{"formula": "amorphous Hf50Ti26Al24 oxide", "xc": "ML-r2SCAN with HSE06's shift", "remark": "a learned potential made the glass; this method failed a lab check", "estimated Tauc gap [eV]": 4.30}
{"formula": "AgGaGeO₄", "sg": "P4₁22, No. 91", "xc": "ML-HSE06", "estimated bandgap [eV]": 2.37}
{"formula": "Er2Mg3Ru", "sg": "P4/mmm", "case": "(110) surface", "xc": "ML-r2SCAN", "E_vac − EF [eV]": 3.66}
{"formula": "Li4AlGaH10", "sg": "P-3", "xc": "ML-r2SCAN", "ion-clamped dielectric constant": 3.41}
{"formula": "NH₂TeF₅", "sg": "P2₁, No. 4", "xc": "ML-r2SCAN+rVV10", "hole effective mass [m0]": 7.8}
{"formula": "BeZn₃Se₄", "sg": "I-42m, No. 121", "case": "vacant Se site (Va_{Se})", "xc": "ML-r2SCAN with HSE06 band edges", "remark": "further charges may be stable", "acceptor ionization energy (−/0) [eV]": 2.42}
{"formula": "Sc₈P₃NSe₃", "sg": "R-3m, No. 166", "xc": "ML-r2SCAN", "plasma frequency ωp [eV]": 2.69}
{"formula": "ScTiCu4Al2", "sg": "R-3", "xc": "ML-r2SCAN", "bulk modulus [GPa]": 128}